Surrogate-model predictions.

Calculations on the (11-2) surface of Cs₃LaBi₂Se₆ (space group C2/m) (from the bulk band edges) with ML-r²SCAN+rVV10 yield an ionization energy of 4.66 eV.
With ML-DFT-r2SCAN, we obtain for Rb₂Sc₆S₉ (space group P-31m) a phonon-limited resistivity at 300 K of 61 μΩ cm.
Calculations on Zr on Ba's site in Ba3HfF10 (space group Cmcm) with ML-DFT-HSE06 (remark: further charges may be stable) yield a transition level above valence band (+1/0) of 7.72 eV.
With ML-r²SCAN+D4, we obtain for La₄Cu₃Si₃HI (space group P1) an energy of formation of -0.77 eV/atom.